Surrogate-model predictions

rock-salt KI(100) with a fcc Th(100) overlayer
functional: ML-r²SCAN+rVV10
remark: this method failed a lab check: work of separation
work of separation: 0.4 J/m²

Pnma Ni2Ge(001) on I41/amd YSi2(101)
functional: ML-r²SCAN+rVV10
work of separation: 3.4 J/m²

AgMg(110) on WO3(010) (monoclinic tungsten trioxide structure)
functional: ML-r²SCAN+rVV10
remark: this method failed a lab check: a work of adhesion's change between two substrates
work of separation: 1.3 J/m²

Fd-3m YRh2(110) on P43212 ZnP2(001)
functional: ML-r²SCAN+rVV10
remark: this method failed a lab check: work of separation
work of separation: 2.4 J/m²

monoclinic As₂Se₃(010) with a cubic SrCl₂(111) overlayer
functional: ML-r²SCAN+rVV10
work of separation: 0.2 J/m²

cubic Cu₃Au(100) with an orthorhombic CrB(010) overlayer
functional: ML-r²SCAN+rVV10
work of separation: 3.8 J/m²

I4/mmm TiGa3(101) on P-3m1 Zr5Te6(10-10)
functional: ML-r²SCAN+rVV10
work of separation: 1.8 J/m²

cubic NiAl(110) with an orthorhombic CaAg(001) overlayer
functional: ML-r²SCAN+rVV10
work of separation: 2 J/m²